These calculated values have been blurred a little, so none is exact.

Turning to GaSb/InP0.3125Sb0.6875 on InP0.3125Sb0.6875(001), the approximate HSE06 + SOC ΔE_c (second layer relative to the first layer) amounts to -0.30 eV.
For a Σ = 13 (510) boundary in molybdenum with two atoms missing (one from the expanded site, one from the compressed site), we find the approximate r2SCAN (Ansatz, on a learned potential's structure, mesh ang: 45) grain boundary segregation energy per defect to be -3.2 eV.
The approximate r2SCAN with HSE06 band edges number for the electron Schottky barrier of AlGaN2(000-1) contacted by Pb (remark: this method failed its lab check) is about 1.9 eV.
Turning to sample 9 of the contact of amorphous Ti0.50(Si,Ge)0.50 on Si0.5Ge0.5 with Ge replaced by As at plane 5, site 3 (3 Ge and 1 Si neighbours), the approximate r2SCAN (VASP, relaxed) segregation energy relative to the bulk amounts to -0.50 eV.
Result for the (V_Ga–S_O) defect complex in monoclinic gallium sesquioxide (remark: S_O–v_Ga(+3) can rearrange into a lower defect; S_O–v_Ga can rearrange into a lower defect), approximate HSE06 level, metastable (+3/+2) triple donor level below the conduction band: 0.56 eV.
In the approximate r2SCAN description of the (Be_Si–Al_Si) defect complex in 4H-carborundum, the (0/-1) acceptor level above the valence band is 0.10 eV.
Entry for monolayer MoSSe (S side down) on Ca2N: approximate r2SCAN+rVV10 unrelaxed separation energy per unit area = 2.3 J m-2.
Going by approximate r2SCAN, the upper-bound migration barrier for 3D percolation for C migration by the vacancy mechanism in Al2O3 (C2/m, θ-phase, on O's site, paired with a vacancy of O, charge 0) (remark: r2SCAN's barrier changed by +0.39 eV from the smaller supercell to the larger, so it may not be converged in the cell's size) should be 4.88 eV.
If you need the ΔE_c (top layer relative to the bottom layer) for arsenene on Sb2Te2Se, approximate r2SCAN+rVV10 with HSE06 band edges gives 0.7 eV.
With the approximate r2SCAN (VASP, relaxed) functional, the electron SBH shift for As for Si in plane 4 (site 3, with 2 Ge and 2 Si as neighbours) at a contact of amorphous Ti0.50(Si,Ge)0.50 on Si0.5Ge0.5, wide sample 3 works out to -0.32 eV.
The approximate HSE06 number for the metastable (-1/-2) double acceptor level above the valence band of Ba on Hf's site next to Mg on Hf's site in monoclinic HfO2 (P21/c) (remark: the host may rearrange around Ba_Hf–Mg_Hf(-2)) is 1.38 eV.
For the (Si_Hf–Sc_Hf) defect complex in ordered Hf0.5Zr0.5O2 (Pc, #7, modeled as an ordered alloy) (remark: the host may rearrange around Sc_Hf–Si_Hf(+1)), approximate HSE06 gives the binding energy (energy cost of separating the pair) for Sc_Hf^× + Si_Hf^• → (Sc_Hf–Si_Hf)^• as 0.50 eV.
In this work, the binding energy (energy cost of separating the pair) for neutral defects for the (V_Ga–Zn_Ga) defect complex in zincblende gallium(III) antimonide (F-43m, #216) (remark: the host may rearrange around Zn_Ga–v_Ga(0)) at the approximate HSE06 level is 1.0 eV.
The entry for B in place of Al or Ga at the interface of Al0.25Ga0.75N on GaN(0001) (0.71×10¹⁴ per cm²) records the approximate r2SCAN E_seg (relative to bulk GaN) as 0.06 eV.
Estimated metastable (+1/0) donor level above the valence band for B_Be in wurtzite beryllium monoxide (P63mc, #186) (approximate r2SCAN): 7.39 eV.
The approximate HSE06 data give the E_seg (relative to bulk GaN) for substitutional S on the N site at the In0.25Ga0.75N/GaN(0001) interface (2D concentration of 2.85×10¹⁴ atoms per cm²) as about -0.45 eV.
Property: energy on the N site in the first atomic layer of AlN relative to the main interface site; system: S in place of N at the interface of AlN on GaN(0001) (2.85×10¹⁴ per cm²); approximate r2SCAN value: about 0.43 eV.
The predicted electron SBH shift for C for Si in plane 1 (site 3, with 2 Ti and 3 Si as neighbours) at a contact of amorphous Ti0.50Si0.50 on Si, sample 4, using approximate r2SCAN (VASP, relaxed), is about -0.08 eV.
